Compound & Space group & System & Method & Result \\
\hline
Al3 Ca3 Nb1 O14 Sn2 & P321, trigonal & for T = 300 K & ML-r²SCAN & phonon thermal conductivity of the isotopically pure crystal 1.41 W/mK \\
PbLuCuS3 & Cmcm & - & ML-r²SCAN & Tr(κ_L)/3 of the isotopically pure material at room temperature (BTE, r2SCAN functional) 1.07 W/mK \\
Ba1 Li1 Pu1 S3 & Cmcm, orthorhombic & for T = 300 K & ML-r2SCAN+rVV10 & phonon thermal conductivity of the isotopically pure crystal 2.89 W/mK \\
As4 Ga2 Mg1 Sn1 & I-42m, tetragonal & - & ML-r²SCAN & Tr(κ_L)/3 of the isotopically pure material at room temperature (BTE, r2SCAN functional) 16.9 W/mK \\
KTlZnSiTe4 & C2/c & - & ML-r²SCAN & Tr(κ_L)/3 of the isotopically pure material at room temperature (BTE, r2SCAN functional) 0.269 W/mK \\
TmScRh2Te2 & P-1 & - & ML-r2SCAN+rVV10 & Tr(κ_L)/3 of the isotopically pure material at room temperature (BTE, r2SCAN functional) 3.8 W/mK \\
Ca1 Pb1 Sr1 & Pnma, orthorhombic & for T = 300 K & ML-r²SCAN & phonon thermal conductivity of the isotopically pure crystal 1.60 W/mK \\
Be4 Mg3 N16 Si8 Zn1 & I-4, tetragonal & - & ML-r²SCAN & Tr(κ_L)/3 of the isotopically pure material at room temperature (BTE, r2SCAN functional) 49 W/mK \\
Al2 Ca1 S5 Sr1 & P-1, triclinic & - & ML-r²SCAN & Tr(κ_L)/3 of the isotopically pure material at room temperature (BTE, r2SCAN functional) 1.58 W/mK \\
As1 Ga4 N3 & P-43m, cubic & for T = 300 K & ML-r²SCAN & phonon thermal conductivity of the isotopically pure crystal 76 W/mK \\
Ca1 F4 Sn1 & I41/amd, tetragonal & for T = 300 K & ML-r²SCAN & phonon thermal conductivity of the isotopically pure crystal 1.80 W/mK \\
Al2SiO5 & C2/c & at 300 K & ML-r²SCAN & phonon thermal conductivity of the isotopically pure crystal 23.7 W/mK \\